Surrogate-model predictions

compound, method, interface separation energy [J/m^2]
tetragonal YSi2 (103) on top of HoRh (100), ML-estimated r2SCAN+rVV10, 3.8